Rough figures, taken from calculations and perturbed at random

| formula | symmetry | system | method | remark | result |
|---|---|---|---|---|---|
| monoclinic HfO2 | P21/c | one Sn atom in place of a host Hf atom as a nearest neighbour of a single N interstitial | approximate HSE06 | - | E(+1/0) − E_VBM 2.51 eV |
| monoclinic ZrO2 | - | N substituting for O beside Ga at a Zr site | approximate HSE06 | - | position of the +2/-2 level above the VBM 2.2 eV |
| zinc-blende GaAs | F-43m | nearest-neighbour pair of a single Si atom replacing As and Si substituting for As | approximate HSE06 | - | 0/-1 thermodynamic level (from VBM) 0.17 eV |
| wurtzite AlN | P63mc | Zr substituting for Al and an empty Al lattice site side by side | approximate HSE06 | at or just beyond a band edge in HSE06 | energy of the -2/-3 transition above the valence band top 5.79 eV |